HfFeAl2As4 [P4mm, #99] was studied in ML-r2SCAN meta-GGA, where its DFT+SOC formation energy equals -0.39 eV/atom. Within ML-r2SCAN meta-GGA, NiBeO2 [Pna21, #33] is found to have a hole polaron effective mass of 5.1 m_0.